Task: estimate the ML-r²SCAN result for tetragonal Al2Ag3Bi6As6Pt21Rh8 (I4/mmm, No. 139).
Answer: elastic tensor component C13 113 GPa

Q: What does ML-r2SCAN+rVV10 give for BaSr2Sb2 (R-3m)?
A: The elastic tensor component C13 is 19 GPa.

Q: What does ML-r²SCAN give for trigonal Sc4Fe7Si (P-3m1, No. 164)?
A: The elastic tensor component C13 is 56 GPa.

Q: What does ML-r²SCAN give for LaCoFeC2 (I-4m2)?
A: The elastic tensor component C13 is 98 GPa.

Q: What does ML-r2SCAN+rVV10 give for monoclinic BaCuGeSe2S2 (P21/m, No. 11)?
A: The elastic tensor component C13 is 25 GPa.

Task: estimate the ML-r²SCAN result for La2MnCu3 (Immm).
Answer: elastic tensor component C13 49 GPa

Q: What does ML-r2SCAN+rVV10 give for monoclinic La6PtSb2As3 (C2/m, No. 12)?
A: The elastic tensor component C13 is 49 GPa.

Task: estimate the ML-r²SCAN result for tetragonal Ga5YZn4 (P4/mmm, No. 123).
Answer: elastic tensor component C13 57 GPa

Q: What does ML-r²SCAN give for monoclinic CaLaPdIr (C2/m, No. 12)?
A: The elastic tensor component C13 is 47 GPa.

Q: What does ML-r²SCAN give for Ta4Fe3Cu (Pmmm)?
A: The elastic tensor component C13 is 155 GPa.

Q: What does ML-r2SCAN+U give for Bi2FeSnSe6 (P1)?
A: The elastic tensor component C13 is 23 GPa.

Task: estimate the ML-r²SCAN result for hexagonal Sr3SiO5 (P63mc, No. 186).
Answer: elastic tensor component C13 55 GPa

Task: estimate the ML-r²SCAN result for tetragonal Y5Co2Bi (I4/mcm, No. 140).
Answer: elastic tensor component C13 44 GPa

Task: estimate the ML-r2SCAN+rVV10 result for tetragonal CsK3Sb2Cl6F4 (I4/mmm, No. 139).
Answer: elastic tensor component C13 11 GPa

Q: What does ML-r2SCAN+U give for hexagonal BaRaMn2O6 (P63/mmc, No. 194)?
A: The elastic tensor component C13 is 52 GPa.

Task: estimate the ML-r²SCAN result for tetragonal Sc2MnPt (P4/mmm, No. 123).
Answer: elastic tensor component C13 72 GPa

Q: What does ML-r²SCAN give for La4ScGe3 (I4/mmm)?
A: The elastic tensor component C13 is 33 GPa.

Task: estimate the ML-r²SCAN result for Ti4Co3Pd (R-3m).
Answer: elastic tensor component C13 112 GPa

Q: What does ML-r²SCAN give for rhombohedral CaPd2Cu (R-3m, No. 166)?
A: The elastic tensor component C13 is 69 GPa.

Task: estimate the ML-r²SCAN result for hexagonal Zr6Sn3C4 (P63/mmc, No. 194).
Answer: elastic tensor component C13 77 GPa

Task: estimate the ML-r²SCAN result for orthorhombic Ba2PtCu3 (Pmm2, No. 25).
Answer: elastic tensor component C13 33 GPa

Task: estimate the ML-r²SCAN result for Ni2SbTe3 (Pm).
Answer: elastic tensor component C13 46 GPa

Q: What does ML-r²SCAN give for rhombohedral Zr2Ti2MnAlGe2 (R3m, No. 160)?
A: The elastic tensor component C13 is 51 GPa.

Q: What does ML-r²SCAN give for monoclinic Ba3Ga4Ag2Au9 (C2/m, No. 12)?
A: The elastic tensor component C13 is 55 GPa.

Q: What does ML-r²SCAN give for tetragonal KNa2MgO2 (I4/mmm, No. 139)?
A: The elastic tensor component C13 is 11 GPa.

Task: estimate the ML-r²SCAN result for trigonal Ba2Pd2Bi3 (P-3, No. 147).
Answer: elastic tensor component C13 32 GPa

Q: What does ML-r2SCAN+rVV10 give for rhombohedral Si9H16O (R32, No. 155)?
A: The elastic tensor component C13 is 6 GPa.

Q: What does ML-r²SCAN give for orthorhombic Zr3O3N2 (Cmc21, No. 36)?
A: The elastic tensor component C13 is 127 GPa.

Q: What does ML-r²SCAN give for tetragonal Hf2TaAg3 (P4/mmm, No. 123)?
A: The elastic tensor component C13 is 109 GPa.

Q: What does ML-r²SCAN give for monoclinic CuTiZrO6 (C2/c, No. 15)?
A: The elastic tensor component C13 is 87 GPa.

Task: estimate the ML-r2SCAN+rVV10 and r2SCAN result for tetragonal Ca4SbAsO (I4mm, No. 107).
Answer: elastic tensor component C13 29 GPa

Q: What does ML-r²SCAN give for orthorhombic La4TiFe2Ni6Sn8 (Pmm2, No. 25)?
A: The elastic tensor component C13 is 70 GPa.